Rough figures, taken from calculations and perturbed at random

approximate hybrid DFT (HSE06) predicts that a nitrogen–vacancy defect pair (N_O–V_O) in ferroelectric orthorhombic hafnium dioxide (remark: a level of N_O–v_O may be missing) has an E(+/0) - E_VBM of 3.47 eV.

approximate hybrid DFT (HSE06) gives Ga on Si's site next to S on Si's site in diamond cubic Si [Fd-3m] a pair binding energy for p-type limit, EF = Ev (positive = bound) of 0.84 eV.

approximate hybrid DFT (HSE06) gives a sulfur–carbon defect pair (S_C–C_i) in 4H-silicon carbide [P63mc, #186] (remark: S_C–C_i(+2) is lower with its parts further apart) an E(2+/+) - E_VBM of 0.65 eV.

approximate hybrid DFT (HSE06) gives As on N's site next to interstitial H in wurtzite GaN [P63mc] an E(+/-) - E_VBM of 2.28 eV.